Please note that all values here are machine-learned estimates of the indicated method's results, not actual calculations or measurements. Some random noise has been added.

For one Zn atom in an interstitial position next to the N_i defect in anatase TiO2, we find the estimated HSE06 binding energy (cost of moving the two defects far apart, all species neutral) to be 3.38 eV.
Estimated r2SCAN+rVV10 predicts the relaxed work of separation (cost per unit area of detaching the film, with the impurity on the more favourable face) for the Ir(001)/Al2O3(100) (β-gallia structure) interface with 6.1 B atoms per square nanometre (remark: this method failed a lab check: a work of adhesion's change between two substrates) to be 0.97 J/m2.
The estimated HSE06 binding energy (energy released when two neutral defects form a neutral pair) for a single vanadium atom replacing Si paired with Ru occupying one Si site at nearest-neighbour distance in SiGe is 1.1 eV.
The best-site segregation energy obtained with estimated r2SCAN for a single Cu interstitial at the interface of Si(001) with an overlayer of Al (remark: an idealized interface) is -1.5 eV.
Question: For monolayer WSe2 with a single N atom replacing Se sitting right next to an added Ni atom on top of the layer, what is the neutral-pair binding energy (positive when the pair is more stable than its separate neutral parts) in estimated HSE06? Answer: about 2.9 eV.
The table lists the estimated r2SCAN segregation energy (final minus initial energy as the dopant leaves the semiconductor interior for the best interface site) for one Be atom in place of a host Si atom at the buried interface of Nb2Se3-covered Si(110) (remark: an idealized interface) as -2.0 eV.
Modelling the In_Ge substitutional defect located at the Ge(001)/NiSi boundary (remark: an idealized interface) with estimated r2SCAN, one finds that the dopant segregation energy is about -1.1 eV.
System: As at a site normally held by Si at the junction of Cu and Si(001) (remark: an idealized interface); functional: estimated r2SCAN; solute segregation energy (energy with the dopant at its preferred interface site less that with it in the semiconductor): -0.73 eV.
